| Compound | Functional | Remark | Result |
|---|---|---|---|
| KTaO3/AgNbO3 on GdScO3(001) | an ML model of a dielectric-dependent hybrid with spin–orbit coupling | this method failed a lab check | band offset VBM(KTaO3) − VBM(AgNbO3) -0.9 eV |
| β-(Al0.25Ga0.75)2O3/β-(Al0.625Ga0.375)2O3 grown on β-In0.25Ga1.75O3(−201) | an ML model of a dielectric-dependent hybrid with spin–orbit coupling | this method failed a lab check | band offset VBM(β-Al0.5Ga1.5O3) − VBM(β-Al1.25Ga0.75O3) 0.2 eV |
| β-(Al0.375Ga0.625)2O3/β-Al0.75In0.25GaO3 grown on β-Al0.25Ga1.75O3(−201) | an ML model of a dielectric-dependent hybrid with spin–orbit coupling | this method failed a lab check | band offset VBM(β-Al0.75Ga1.25O3) − VBM(β-Al0.75In0.25GaO3) -0.2 eV |
| K0.5Ag0.5TaO3/Ca0.5Pb0.5Hf0.5Ti0.5O3 grown on Ba0.5Ca0.5HfO3(001) | an ML model of a dielectric-dependent hybrid with spin–orbit coupling | this method failed a lab check | band offset VBM(K0.5Ag0.5TaO3) − VBM(Ca0.5Pb0.5Hf0.5Ti0.5O3) -0.8 eV |